Estimates for ideal, clean interfaces

| compound | functional | remark | work of separation [J m⁻²] |
|---|---|---|---|
| P4/mmm MnPt(101) on C2/m Ga2O3(100) | ML-predicted r2SCAN+rVV10 | this method failed a lab check: work of separation | 1.09 |
| gadolinium aluminate (001)/gadolinium tantalate (001) interface | ML-predicted r2SCAN+rVV10 | - | 1.83 |
| nickel(111)/bcc tungsten(110) interface | ML-predicted r2SCAN+rVV10 | - | 5.28 |
| InGaAs2(100) [zincblende (110)]/gadolinium scandate (001) interface | ML-predicted r2SCAN+rVV10 | - | 1.4 |
| TaNi3(100)/titanium(10-11) interface | ML-predicted r2SCAN+rVV10 | - | 4.65 |
| hafnium(0001)/palladium silicide (10−11) (Fe2P structure) | ML-predicted r2SCAN+rVV10 | this method has passed no lab check, and failed one on pairs that react | 3.91 |
| Ir(001) on TaSi2(11−21) (C40 structure) | ML-predicted r2SCAN+rVV10 | this method has passed no lab check, and failed one on pairs that react | 5.32 |
| YPd3(100)/lead sulfide (100) interface | ML-predicted r2SCAN+rVV10 | this method failed a lab check: work of separation | 2.08 |
| hafnium pentatelluride (010)/silver(111) interface | ML-predicted r2SCAN+rVV10 | - | 0.66 |
| TiTc(100)/MgRh2O4(100) interface | ML-predicted r2SCAN+rVV10 | this method failed a lab check: work of separation | 5.48 |
| lutetium monosulfide (100)/pentaniobium trisilicide (110) interface | ML-predicted r2SCAN+rVV10 | - | 2.13 |
| Al(001) on B-ended NbB2(0001) (aluminium diboride structure) | ML-predicted r2SCAN+rVV10 | this method has passed no lab check, and failed one on pairs that react | 2.75 |
| Nb4N5(100)/ThRh3(100) interface | ML-predicted r2SCAN+rVV10 | - | 3.48 |
| Im-3m Li(110) on Cmce Ba2PdF6(100) | ML-predicted r2SCAN+rVV10 | this method failed a lab check: work of separation | 1.5 |
| thorium monotelluride (110)/LiTl(110) interface | ML-predicted r2SCAN+rVV10 | - | 1.2 |
| nickel monosilicide (001)/yttrium dihydride (111) interface | ML-predicted r2SCAN+rVV10 | - | 2.27 |